Rough figures, taken from calculations and perturbed at random

Compound; Symmetry; Case; Functional; Remark; Result
GaN; -; B–Li complex (B_Ga–Li_Ga); approximate HSE06 hybrid DFT; -; (1-/2-) double acceptor level above the valence band 1.18 eV
monoclinic Ga₂O₃; -; Ca–Zn complex (Ca_Ga–Zn_Ga); approximate HSE06 hybrid DFT; -; pair binding energy (positive if bound) for neutral pair from neutral constituents 0.69 eV
diamond cubic Si; Fd-3m; Al on Si's site next to a vacancy of Si; approximate HSE06 hybrid DFT; -; (1-/2-) double acceptor level above the valence band 0.94 eV
zinc-blende GaAs; F-43m; O on As's site next to Si on As's site; approximate HSE06 hybrid DFT; "the host may rearrange around O_As–Si_As(-2); the host may rearrange around O_As(-1)"; pair binding energy (positive if bound) for (O_As–Si_As)′′ from O_As′ + Si_As′ 0.45 eV
monoclinic HfO₂; -; Mg–W complex (Mg_Hf–W_Hf); approximate HSE06 hybrid DFT; -; (1-/2-) double acceptor level above the valence band 4.5 eV
2H-MoS₂; P6₃/mmc; Re–vacancy complex (Re_Mo–V_Mo); approximate HSE06 hybrid DFT; -; (1-/2-) double acceptor level above the valence band 1.04 eV
monoclinic HfZrO₄; Pc; Mg–vacancy complex (Mg_Hf–V_O), modeled as an ordered alloy; approximate HSE06 hybrid DFT; -; pair binding energy (positive if bound) for n-type limit, E_F = E_c -0.29 eV
wurtzite ZnO; P63mc; N on O's site next to a vacancy of Zn; approximate HSE06 hybrid DFT; N_O–v_Zn can rearrange into a lower defect; pair binding energy (positive if bound) for neutral pair from neutral constituents 2.58 eV
hexagonal La2O3; P-3m1; Al on La's site next to Y on La's site; approximate HSE06 hybrid DFT; -; pair binding energy (positive if bound) for (Al_La–Y_La)′ from Al_La′ + Y_La× 0.02 eV
rutile SnO₂; P4₂/mnm; Ga–Ga complex (Ga_Sn–Ga_Sn); approximate HSE06 hybrid DFT; the host may rearrange around Ga_Sn–Ga_Sn(+1); pair binding energy (positive if bound) for (Ga_Sn–Ga_Sn)• from Ga_Sn× + Ga_Sn• 0.03 eV
rhombohedral LaAlO₃; R3̄c; F–Sr complex (F_O–Sr_La); approximate HSE06 hybrid DFT; -; pair binding energy (positive if bound) for (F_O–Sr_La)• from F_O• + Sr_La× 0.07 eV
BN; F-43m; S on N's site next to S on N's site; approximate HSE06 hybrid DFT; -; pair binding energy (positive if bound) for neutral pair from neutral constituents 0.44 eV
corundum (Al₂O₃); -; Mg–Y complex (Mg_Al–Y_Al); approximate HSE06 hybrid DFT; -; (2+/1+) double donor level above the valence band 0.18 eV
tetragonal HfSiO₄; I4₁/amd; B–B complex (B_Si–B_Si); approximate HSE06 hybrid DFT; "the host may rearrange around B_Si–B_Si(+1); a lower state of B_Si–B_Si(+1) may be missing"; pair binding energy (positive if bound) for (B_Si–B_Si)• from B_Si× + B_Si• 2.21 eV
monoclinic InGaZnO₄; P2/m; W–Zn complex (W_In–Zn_Ga), modeled as an ordered alloy; approximate HSE06 hybrid DFT; -; pair binding energy (positive if bound) for (W_In–Zn_Ga)× from W_In• + Zn_Ga′ 0.62 eV
anatase (TiO₂); -; substitutional Y impurity at the Ti site (Y_Ti); approximate HSE06 hybrid DFT; the host may rearrange around Y_Ti(+1); (1+/0) donor level above the valence band 1.27 eV
low quartz (SiO₂); -; C–C complex (C_Si–C_Si); approximate HSE06 hybrid DFT; "the host may rearrange around C_Si–C_Si(-2); some electrons of C_Si–C_Si(-2) may be the host's own; some electrons of C_Si(-2) may be the host's own; the host may rearrange around C_Si(-2)"; pair binding energy (positive if bound) for (C_Si–C_Si)′′ from C_Si′′ + C_Si× 1.51 eV
monoclinic ZrO2; P21/c; Ta on Zr's site next to interstitial H; approximate HSE06 hybrid DFT; -; pair binding energy (positive if bound) for (Ta_Zr–Hᵢ)× from Ta_Zr• + Hᵢ′ 0.49 eV
rhombohedral LiTaO₃; R3c; Coᵢ migration, +3 charge state; approximate r2SCAN meta-GGA; "At the highest saddle the closed shell isn't the lowest electronic state; If the spin changes on the way, to 2 unpaired electrons, the barrier in r2SCAN could be as low as 1.93 eV; If the spin changes on the way, to 2 unpaired electrons, the barrier in HSE06 could be as low as 1.76 eV; If the spin changes on the way, to 4 unpaired electrons, the barrier in r2SCAN in the smaller cell could be as low as 2.35 eV"; E_mig for 3D diffusion 3.26 eV
InP; -; N–H complex (N_P–Hᵢ); approximate HSE06 hybrid DFT; -; (1+/0) donor level below the conduction band -0.49 eV
bixbyite In₂O₃; Ia3̄; Alᵢ migration, +3 charge state; approximate r2SCAN meta-GGA; -; E_mig for 3D diffusion 1.81 eV
α-SnO; -; In–vacancy complex (In_Sn–V_O); approximate HSE06 hybrid DFT; -; pair binding energy (positive if bound) for (In_Sn–V_O)′ from In_Sn′ + V_O× -0.14 eV
MgO; Fm-3m; Ti on Mg's site next to a vacancy of O; approximate HSE06 hybrid DFT; -; (0/1-) acceptor level above the valence band 6.32 eV
C54 TiSi₂; Fddd; Bᵢ migration; approximate r2SCAN meta-GGA; -; migration barrier height along [1 1 0] 1.66 eV